Surrogate-model predictions

compound & system & functional & binding energy of the complex (> 0 is attractive) for Fermi energy at the conduction band edge [eV] \\
\hline
α-quartz silicon dioxide & iron replacing silicon complexed with fluorine replacing oxygen & ML-estimated HSE & -0.28 \\